Machine-learning estimates, not calculations

Q: What does surrogate HSE06 give for vacancy-mediated O_Si (V_Si partner) carrying total charge +1 in SiC (3C)?
A: The long-range migration barrier is 7.6 eV.